# Surrogate-model predictions for materials that may not exist (not simulated directly)

Au3Zr on amorphous HfO2 / ML-r2SCAN meta-GGA (remark: a learned potential made the glass; this method failed a lab check) / effective work function: 3.95 eV